Estimates for ideal, clean interfaces

| formula | theory | remark | result |
|---|---|---|---|
| CuZn(110) on an YB-ended YB₂(112̄1) substrate | ML-r²SCAN+rVV10 | this method has passed no lab check, and failed one on pairs that react | interface separation energy 2.63 J m-2 |
| C2/c SrAl4O7(100) on P-3m1 SrZn2P2(0001) | ML-r²SCAN+rVV10 | - | work of separation per unit area 0.64 J m-2 |
| tetragonal NbPd₃(101) deposited on tetragonal Sn(110) | ML-r²SCAN+rVV10 | - | work of separation per unit area 3.19 J m-2 |
| P-3m1 CaI2(0001) on F-43m SiC(110) | ML-r²SCAN+rVV10 | - | work of separation per unit area 0.23 J m-2 |
| Im-3m Cr(110) on P2/c InNbO4(110) | ML-r²SCAN+rVV10 | this method failed a lab check: work of separation | work of separation per unit area 2.52 J m-2 |
| orthorhombic Ba₅Sb₄(100) deposited on tetragonal Ca₄P₂O(001) | ML-r²SCAN+rVV10 | - | work of separation per unit area 0.56 J m-2 |
| tetragonal BaHI(001) deposited on cubic PbS(100) | ML-r²SCAN+rVV10 | - | work of separation per unit area 0.2 J m-2 |
| orthorhombic CaAg(010) deposited on orthorhombic BaI₂(100) | ML-r²SCAN+rVV10 | this method failed a lab check: work of separation | work of separation per unit area 0.45 J m-2 |
| hexagonal Li₃As(101̄0) deposited on trigonal HfSe₂(0001) | ML-r²SCAN+rVV10 | - | work of separation per unit area 0.44 J m-2 |
| hexagonal ScTe(101̄1) deposited on hexagonal Ru(101̄1) | ML-r²SCAN+rVV10 | - | work of separation per unit area 3.64 J m-2 |
| orthorhombic NiB(010) deposited on cubic HfO₂(110) | ML-r²SCAN+rVV10 | this method failed a lab check: work of separation | work of separation per unit area 0.98 J m-2 |
| Re(0001) on a LiGaO₂(010) substrate | ML-r²SCAN+rVV10 | this method failed a lab check: a work of adhesion's change between two substrates | interface separation energy 1.61 J m-2 |
| monoclinic MgWO₄(110) deposited on orthorhombic Rb₂PtS₂(001) | ML-r²SCAN+rVV10 | - | work of separation per unit area 0.59 J m-2 |
| hexagonal Tm(101̄1) deposited on cubic YbHg(110) | ML-r²SCAN+rVV10 | - | work of separation per unit area 2.18 J m-2 |
| monoclinic YTaO₄(010) deposited on orthorhombic Cu₂HgSiSe₄(010) | ML-r²SCAN+rVV10 | - | work of separation per unit area 0.27 J m-2 |
| NiAl(110) on a ZrSiO₄(100) substrate | ML-r²SCAN+rVV10 | this method failed a lab check: a work of adhesion's change between two substrates | interface separation energy 0.9 J m-2 |